Estimates, from a fitted model

MgPd1.1875Mo0.0625Sb is known to have a room-temperature ML-estimated Debye temperature of 182 K.